Calculated results with some random noise added

According to approximate HSE06, oxygen in place of one carbon atom in 3C-SiC has a transition level above valence band (+1/0) of 2.3 eV.
According to approximate HSE06, the Hf_Al-H_i complex in α-Al2O3 has a binding energy of the pair in charge state -2 of 0.75 eV.
At the approximate HSE06 level, the nearest-neighbour configuration of interstitial F and one Sn atom in place of a host Hf atom in monoclinic HfO2 [P21/c] (remark: Sn_Hf–F_i can rearrange into a lower defect; F_i can rearrange into a lower defect) shows a complex binding energy for total charge -1 of -0.14 eV.